Surrogate-model predictions

compound & functional & remark & work of separation W$_{sep}$ [J m-2] \\
\hline
hexagonal WB$_2$ (10$\bar{1}$2) on top of hexagonal MoTe$_2$ (0001) & estimated r2SCAN+rVV10 & this method failed a lab check: work of separation & 0.94 \\
α-Ta (100) on top of tetragonal CuGaSe$_2$ (110) & estimated r2SCAN+rVV10 & this method failed a lab check: work of separation & 2.92 \\